ErAu/Si(110) was studied in ML-r2SCAN with HSE06 band edges (remark: this method failed a lab check; 4f levels left out), where its n-type Schottky barrier equals 0.44 eV.
CoAl on diamond(001) was studied in ML-r2SCAN with HSE06 band edges (remark: this method failed a lab check), where its n-type Schottky barrier equals 4.28 eV.